Values estimated by a neural network for materials that may not exist:

formula	theory	remark	unrelaxed work of separation [J/m²]
crystalline HfTlN2/amorphous ZrO2 stack, with 4.5 interfacial O atoms per nm²	ML-DFT-r2SCAN	a learned potential made the glass	3.71
crystalline V3MoC4/amorphous HfO2 stack	ML-DFT-r2SCAN	a learned potential made the glass	1.24
crystalline NbTiN2/amorphous Al2O3 stack, with 7 interfacial O atoms per nm²	ML-DFT-r2SCAN	a learned potential made the glass	3.87
InRu/amorphous HfO2 stack, with 4.5 interfacial O atoms per nm²	ML-DFT-r2SCAN	a learned potential made the glass	2.19
Tl3Mg/amorphous ZrO2 stack, with 7 interfacial O atoms per nm²	ML-DFT-r2SCAN	a learned potential made the glass	3.20
Nb3Ag/amorphous ZrO2 stack	ML-DFT-r2SCAN	a learned potential made the glass	1.81
Hf3Ta/amorphous HfSiO4 stack	ML-DFT-r2SCAN	a learned potential made the glass	3.07
largely disordered Mg3Zr on amorphous Al2O3	ML-DFT-r2SCAN	a learned potential made the glass	2.57